Machine-learning estimates, not calculations

Compound; Functional; Interfacial work of separation [J/m^2]
magnesium sulfide (100) on top of potassium bismuthide (0001); estimated r2SCAN+rVV10; 0.31